Ba3Ag2Te4 exhibits an ML-estimated room-temperature thermal conductivity of 0.009 W/(cm K).

TiFeNi0.1Co0.15Sb exhibits an ML-estimated room-temperature thermal conductivity of 0.10 W/(cm K).

Ca3Nb4O15Sr2 exhibits an ML-estimated room-temperature thermal conductivity of 0.014 W/(cm K).

Mg2Ge0.09Si0.91 exhibits an ML-estimated room-temperature thermal conductivity of 0.054 W/(cm K).